Hg₂Mo₂O₇ (mercury molybdenum oxide) (P1̄, no. 2) was studied in ML-DFT-r2SCAN, where its vib. free energy (50 K) equals 62.7 meV per atom.
Nb1 O4 P1 (Cmcm, no. 63) was studied in ML-r²SCAN+U, where its vib. free energy (50 K) equals 90.8 meV per atom.
Ag2 Hf1 O6 Te1 (R3̄, no. 148) was studied in ML-DFT-r2SCAN, where its vib. free energy (50 K) equals 57.8 meV per atom.
Cs3Li2SnP3 (Cmce) was studied in ML-r²SCAN+rVV10, where its vib. free energy (50 K) equals 30.3 meV per atom.
Within ML-r²SCAN+rVV10, BiAl2O5 (Pnma) is found to have a vib. free energy (50 K) of 76.8 meV per atom.
Cu1 O2 S2 Sr2 Zn1 (P3m1, no. 156) was studied in ML-DFT-r2SCAN, where its vib. free energy (50 K) equals 40.4 meV per atom.
Within ML-DFT-r2SCAN, TaTi2NbP6O24 (R3c) is found to have a vib. free energy (50 K) of 94.2 meV per atom.
CaCoF₂ (calcium cobalt fluoride) (R3̄m, no. 166) was studied in ML-DFT-r2SCAN, where its vib. free energy (50 K) equals 41.1 meV per atom.
Within ML-DFT-r2SCAN, SbRh3B (Pm-3m) is found to have a vib. free energy (50 K) of 38.7 meV per atom.
Within ML-DFT-r2SCAN, Cr2 Cu1 S4 Te2 Th1 (P6₃/mmc, no. 194) is found to have a vib. free energy (50 K) of 33.9 meV per atom.
Ac1 B2 La1 O12 Te2 (P312, no. 149) was studied in ML-r²SCAN+U, where its vib. free energy (50 K) equals 85.5 meV per atom.
Within ML-DFT-r2SCAN, B1 Ca1 Mg2 N3 (P4/mmm, no. 123) is found to have a vib. free energy (50 K) of 81.7 meV per atom.
Within ML-r²SCAN+rVV10, B1 Pd2 S1 Sn1 Te3 (P2₁/m, no. 11) is found to have a vib. free energy (50 K) of 33.8 meV per atom.
Within ML-DFT-r2SCAN, Al2 Ca1 O10 Zn2 (P1, no. 1) is found to have a vib. free energy (50 K) of 75.0 meV per atom.
Within ML-DFT-r2SCAN, Ba7Rh(BO3)6 (R-3) is found to have a vib. free energy (50 K) of 82.1 meV per atom.
Sr₂LaFeO₆ (strontium lanthanum iron oxide) (C2/c, no. 15) was studied in ML-r²SCAN+U, where its vib. free energy (50 K) equals 53.6 meV per atom.
Within ML-DFT-r2SCAN, Lu₆NiO₁₂ (lutetium nickel oxide) (R3̄, no. 148) is found to have a vib. free energy (50 K) of 59.6 meV per atom.
FeCu₁₀Rh₁₄S₃₂ (iron copper rhodium sulfide) (I4̄, no. 82) was studied in ML-DFT-r2SCAN, where its vib. free energy (50 K) equals 43.4 meV per atom.
Within ML-DFT-r2SCAN, Ba₂Cu₂O₅ (barium copper oxide) (I4/mmm, no. 139) is found to have a vib. free energy (50 K) of 50.6 meV per atom.
CaYAgTe₃ (calcium yttrium silver telluride) (P2₁/m, no. 11) was studied in ML-r²SCAN+rVV10, where its vib. free energy (50 K) equals 18.9 meV per atom.
Within ML-r²SCAN+rVV10, Ca₄ZnS₅ (calcium zinc sulfide) (R3̄m, no. 166) is found to have a vib. free energy (50 K) of 35.7 meV per atom.
VMo₄Se₁₀ (vanadium molybdenum selenide) (R3m, no. 160) was studied in ML-r²SCAN+rVV10, where its vib. free energy (50 K) equals 37.1 meV per atom.
Within ML-r²SCAN+rVV10, Bi1 O1 Sc1 Se2 (P4/nmm, no. 129) is found to have a vib. free energy (50 K) of 34.0 meV per atom.
AcTaO₄ (actinium tantalum oxide) (P2/c, no. 13) was studied in ML-DFT-r2SCAN, where its vib. free energy (50 K) equals 62.2 meV per atom.
B1 N1 O4 (Pbcm, no. 57) was studied in ML-DFT-r2SCAN, where its vib. free energy (50 K) equals 125.5 meV per atom.
Within ML-r²SCAN+U, F6 O20 Sb15 (Fm3̄m, no. 225) is found to have a vib. free energy (50 K) of 52.1 meV per atom.
Cu1 O2 Sr2 Te2 Zn1 (P3m1, no. 156) was studied in ML-DFT-r2SCAN, where its vib. free energy (50 K) equals 32.6 meV per atom.
Within ML-DFT-r2SCAN, ScPt3 (P63/mmc) is found to have a vib. free energy (50 K) of 25.2 meV per atom.
Within ML-DFT-r2SCAN, Ti₅S₄ (titanium sulfide) (I4/m, no. 87) is found to have a vib. free energy (50 K) of 46.2 meV per atom.
AlVBiO6 (P42nm) was studied in ML-r²SCAN+U, where its vib. free energy (50 K) equals 71.0 meV per atom.
Within ML-DFT-r2SCAN, intermetallic ZrRu₃ (Pm3̄m, no. 221) is found to have a vib. free energy (50 K) of 27.6 meV per atom.
Within ML-DFT-r2SCAN, Ca1 Ge1 O5 Ti1 (P3̄1m, no. 162) is found to have a vib. free energy (50 K) of 70.8 meV per atom.